To the reader: each result here is what a machine-learned model estimates the named functional would give, not a calculation or measurement. Some random noise has been added.

[ML-HSE06] The pair stabilization energy (energy saved by combining two neutral defects into a neutral complex) for the 1NN complex of C substituting for Ge with interstitial Cr in Ge (Fd-3m) is 1.53 eV.
The interstitial detachment energy (cost of moving the added interstitial far from the cluster, all species neutral) that ML-HSE06 assigns to the vacancy-dopant cluster Sb2V in silicon after capturing Ta at an interstitial site is 2.70 eV.
The ML-HSE06 data give the neutral-state binding energy for an interstitial Li atom and the La-on-Si substitution side by side in silicon as 2.2 eV.
For a vacancy on the Ge sublattice with the Nb-on-Ge substitution as its nearest neighbour in SiGe (remark: all defects neutral), the pair binding energy expected from ML-HSE06 is 2.6 eV.
Question: For substitutional Co on the Ge site paired with the P-on-Si substitution at nearest-neighbour distance in SiGe, ordered as zinc blende (the real alloy is random), what is the binding energy (neutral pair relative to its separate neutral parts, positive if bound) in ML-HSE06? Answer: 1.7 eV.
[ML-HSE06] The binding energy of the added interstitial for a single Zn interstitial added to a complex of one vacancy and three Mg on adjoining lattice sites in Ge (remark: all defects neutral) is 2.7 eV.
For the defect in Si (Fd-3m) made by adding an extra Na atom between lattice sites to a dopant-vacancy complex of composition Mg4V, ML-HSE06 gives the interstitial trapping energy (energy before capture minus energy after, neutral charge states throughout) as 1.9 eV.
Our ML-HSE06 estimate of the neutral-pair binding energy for the first-neighbour pair formed by substitutional Sc on the Ge site and Be substituting for Ge in SiGe is 0.6 eV.
